Predictions of a model fitted to DFT for possibly hypothetical materials

At the ML-r²SCAN level, rhombohedral SrUO<sub>4</sub> shows an ε<sub>∞</sub> of 5.27.
According to ML-r2SCAN and PBEsol+U, Sr<sub>2</sub>EuSbO<sub>6</sub> (Fm-3m, No. 225) has an ε<sub>∞</sub> of 4.38.
At the ML-HSE level, CaMnAl<sub>2</sub>O<sub>6</sub> (P2<sub>1</sub>, No. 4) shows an ε<sub>∞</sub> of 4.03.
According to ML-r²SCAN, Mg<sub>9</sub>ScN<sub>7</sub> (P-31m, No. 162) has an ε<sub>∞</sub> of 5.50.
At the ML-HSE level, Hg<sub>3</sub>Zn<sub>5</sub>Se<sub>8</sub> (Pm, No. 6) shows an ε<sub>∞</sub> of 7.11.
At the ML-r2SCAN+rVV10 and HSE06 level, AgAsSe2 (P3m1) shows an ε<sub>∞</sub> of 14.7.
At the ML-HSE level, LaMg<sub>6</sub>Mn<sub>3</sub>O<sub>11</sub> (P-1, No. 2) shows an ε<sub>∞</sub> of 3.86.
At the ML-HSE level, Ni<sub>2</sub>ScO<sub>4</sub> (C2/c, No. 15) shows an ε<sub>∞</sub> of 5.43.
According to ML-HSE06, on the structure from r2SCAN+U, monoclinic ZnWO<sub>4</sub> has an ε<sub>∞</sub> of 4.56.
At the ML-r²SCAN level, In<sub>3</sub>Ag<sub>3</sub>Te<sub>3</sub>Se<sub>2</sub>S (P-1, No. 2) shows a clamped-ion permittivity ε<sub>∞</sub> computed with the r2SCAN functional of 8.8.
At the ML-HSE level, Sb<sub>6</sub>Cr<sub>2</sub>O<sub>15</sub> (Ccc2, No. 37) shows an ε<sub>∞</sub> of 4.69.
At the ML-r²SCAN level, stannite-type Cu<sub>2</sub>CdGeTe<sub>4</sub> shows an ε<sub>∞</sub> of 14.2.
According to ML-r2SCAN0, Mg<sub>3</sub>CdTe<sub>4</sub> (P-43m, No. 215) has an ε<sub>∞</sub> of 5.19.
According to ML-HSE, Ga<sub>3</sub>FeSbP<sub>3</sub>O<sub>12</sub> (P2/c, No. 13) has an ε<sub>∞</sub> of 3.33.
According to ML-r2SCAN+U, Al<sub>3</sub>Ga<sub>9</sub>Cu<sub>4</sub>O<sub>24</sub> (P2/c, No. 13) has an ε<sub>∞</sub> of 5.47.
According to ML-HSE, C<sub>4</sub>H<sub>7</sub>NiNO<sub>5</sub> (P2<sub>1</sub>/c, No. 14) has an ε<sub>∞</sub> of 2.53.
According to ML-r²SCAN, Cs<sub>3</sub>VO<sub>4</sub> (Imm2, No. 44) has an ε<sub>∞</sub> of 2.89.
According to ML-HSE, Cs4Ge2Te3S3 (P31) has an ε<sub>∞</sub> of 4.06.
According to ML-r²SCAN, Na<sub>2</sub>HfSe<sub>2</sub>I<sub>4</sub> (P1, No. 1) has an ε<sub>∞</sub> of 4.45.
At the ML-r²SCAN level, CdTi4(AsO4)6 (P-1) shows a clamped-ion permittivity ε<sub>∞</sub> computed with the r2SCAN functional of 3.85.
According to ML-HSE06, on the structure from HSEsol, AgKAsCl<sub>5</sub> (Cmcm, No. 63) has an electronic contribution to the relative permittivity at the HSE06 level of 3.59.
According to ML-r²SCAN, AlSb(CaO3)2 (R-3) has an ε<sub>∞</sub> of 3.59.
At the ML-PBEsol+U level, NaAcLaTaO6 (P-1) shows an ε<sub>∞</sub> of 4.36.
At the ML-r²SCAN level, La<sub>6</sub>WO<sub>12</sub> (R-3, No. 148) shows a clamped-ion permittivity ε<sub>∞</sub> computed with the r2SCAN functional of 4.37.
According to ML-HSE, BaSc<sub>2</sub>Si<sub>3</sub>H<sub>12</sub> (C2, No. 5) has an ε<sub>∞</sub> of 5.59.
At the ML-r²SCAN level, Sn<sub>6</sub>PtCS<sub>16</sub> (P-31c, No. 163) shows a clamped-ion permittivity ε<sub>∞</sub> computed with the r2SCAN functional of 7.01.
According to ML-r2SCANh, Cs<sub>3</sub>Y<sub>2</sub>Pa<sub>5</sub>O<sub>17</sub> (Pmmn, No. 59) has an ε<sub>∞</sub> of 3.68.
According to ML-r2SCAN+U and HSE06, Ge2VO6 (C2/c) has an ε<sub>∞</sub> of 3.77.
According to ML-r²SCAN, BeIn<sub>2</sub>O<sub>4</sub> (P4<sub>1</sub>22, No. 91) has a clamped-ion permittivity ε<sub>∞</sub> computed with the r2SCAN functional of 4.03.
According to ML-r²SCAN, CuAl<sub>3</sub>As<sub>2</sub>Se<sub>2</sub> (P-4m2, No. 115) has an ε<sub>∞</sub> of 7.63.
According to ML-r²SCAN, CaY<sub>2</sub>Te<sub>4</sub> (P2/m, No. 10) has a clamped-ion permittivity ε<sub>∞</sub> computed with the r2SCAN functional of 7.19.
At the ML-r2SCAN+U and HSE06 level, TmCrInGaW<sub>2</sub>O<sub>12</sub> (P-31c, No. 163) shows an ε<sub>∞</sub> of 4.59.